{"formula": "amorphous Hf0.86Sr0.1Si0.04O1.9", "xc": "ML-r2SCAN+rVV10", "remark": "a learned potential made the glass", "volumetric mass density [g/cm^3]": 8.67}
{"formula": "rhombohedral Zn8Al7SbAs8S8", "sg": "R3m, No. 160", "xc": "ML-DD-r2SCANH with spin-orbit coupling", "estimated band gap [eV]": 1.36}
{"formula": "Ti5Si3(10-10) [P6_3/mcm] contact on BaPbO3(001) [Imma]", "xc": "ML-r2SCAN+rVV10 with HSE06 band edges", "remark": "this method failed a lab check", "electron Schottky barrier [eV]": -0.99}
{"formula": "monoclinic BeAsO2Br", "sg": "P2_1/m, No. 11", "xc": "ML-r²SCAN", "conduction-band effective mass [m_0]": 0.96}
{"formula": "trigonal Ti3Ta3N7", "sg": "P-3m1, No. 164", "xc": "ML-r²SCAN", "shear elastic modulus [GPa]": 172}
{"formula": "TaAs(101) [I4_1md] contact on CuFeO2(01-12) [R-3m]", "xc": "ML-r2SCAN+rVV10 with HSE06 band edges", "remark": "this method failed a lab check", "electron Schottky barrier [eV]": 0.77}
{"formula": "amorphous As10Se63Te27", "xc": "ML-r2SCAN+rVV10", "remark": "a learned potential made the glass", "Young's modulus (Y) [GPa]": 15.1}
{"formula": "amorphous Al0.78Sc0.17Si0.05O1.525", "xc": "ML-HSE", "remark": "a learned potential made the glass", "estimated bandgap with tail states [eV]": 5.38}
{"formula": "monoclinic Ac2N2Te", "sg": "C2/c, No. 15", "case": "neutral Vac_Te defect, in the tellurium-rich limit", "xc": "ML-r²SCAN", "formation enthalpy [eV]": 4.09}
{"formula": "amorphous SiO2-Al2O3-BaO-In2O3 (19.9 mol% BaO, 16.8 mol% Al2O3 and 7.5 mol% In2O3, balance SiO2)", "xc": "ML-r²SCAN", "remark": "a learned potential made the glass", "dielectric constant κ (static)": 7.9}
{"formula": "PuTh6MgRu2S6", "sg": "P212121", "xc": "ML-r2SCAN+rVV10", "estimated band gap [eV]": 0.00}
{"formula": "orthorhombic Y2RhAgGa4", "sg": "Amm2, No. 38", "xc": "ML-r²SCAN", "heat of formation [eV per atom]": -0.70}